# Machine-learning estimates for possibly hypothetical materials (not calculations)

Task: estimate the ML-r2SCAN result for a ScPd contact to AlGaN2(000-1).
Answer: interface energy 0.22 J/m^2

Task: estimate the ML-r2SCAN result for a WRh3 contact to AlN(0001).
Answer: interface energy 2.36 J/m^2

Task: estimate the ML-r2SCAN result for an OsO2 contact to GaAs(110).
Answer: interface energy -1.71 J/m^2

Task: estimate the ML-r2SCAN result for a LaB6 contact to InAs(001).
Answer: interface energy 0.84 J/m^2

Task: estimate the ML-r2SCAN result for a TiRu contact to GaN(000-1).
Answer: interface energy 1.86 J/m^2

Q: What does ML-r2SCAN give for a MgY contact to O-terminated diamond(111)?
A: The interface energy is -6.53 J/m^2.

Task: estimate the ML-r2SCAN result for a Ti3Pt contact to H-terminated diamond(111).
Answer: interface energy 1.01 J/m^2

Q: What does ML-r2SCAN give for a Fe3Si contact to GaN(000-1)?
A: The interface energy is 2.39 J/m^2.

Task: estimate the ML-r2SCAN result for a RuO2 contact to InGaAs2(001).
Answer: interface energy -1.24 J/m^2

Q: What does ML-r2SCAN give for a GdSi contact to BP(110)?
A: The interface energy is 0.61 J/m^2.

Q: What does ML-r2SCAN give for a Ta2Si contact to Ga2AsSb(110)?
A: The interface energy is 1.36 J/m^2.

Task: estimate the ML-r2SCAN result for a TaPd2 contact to Cd2SeTe(001).
Answer: interface energy 0.77 J/m^2

Q: What does ML-r2SCAN give for a Ca5Si3 contact to BAs(001)?
A: The interface energy is -0.45 J/m^2.

Q: What does ML-r2SCAN give for a Sn contact to AlGaSb2(110)?
A: The interface energy is 0.35 J/m^2.

Q: What does ML-r2SCAN give for ZrNi2Ga on InGaP2(110)?
A: The interface energy is 0.15 J/m^2.

Q: What does ML-r2SCAN give for a Sc5Si3 contact to α-Ga2O3(11-20)?
A: The interface energy is -4.97 J/m^2.

Q: What does ML-r2SCAN give for a CuAl2 contact to Si(001), with Au segregation?
A: The interface energy is 0.89 J/m^2.

Task: estimate the ML-r2SCAN result for a ZrTe3 contact to Si(001), with F segregation.
Answer: interface energy -0.16 J/m^2

Q: What does ML-r2SCAN give for a NiAs contact to 6H-SiC(0001)?
A: The interface energy is 1.51 J/m^2.

Q: What does ML-r2SCAN give for Ca5Ag3 on GaN(000-1)?
A: The interface energy is 0.81 J/m^2.

Task: estimate the ML-r2SCAN result for a MnSi contact to O-terminated diamond(001).
Answer: interface energy -0.93 J/m^2

Task: estimate the ML-r2SCAN result for a TaIr3 contact to 4H-SiC(0001).
Answer: interface energy 1.45 J/m^2

Q: What does ML-r2SCAN give for a TiCu contact to InAlAs2(001)?
A: The interface energy is -0.12 J/m^2.

Q: What does ML-r2SCAN give for an Y2C contact to BeTe(001)?
A: The interface energy is -0.86 J/m^2.